ML estimates

[ML-r²SCAN] HfSiO4/largely disordered CaSr interface (remark: a learned potential made the glass; this method failed a lab check): effective workfunction Φ_eff = 3.57 eV
[ML-r²SCAN] crystalline Ag3Re on amorphous HfO2 (remark: a learned potential made the glass; this method failed a lab check): effective workfunction Φ_eff = 4.22 eV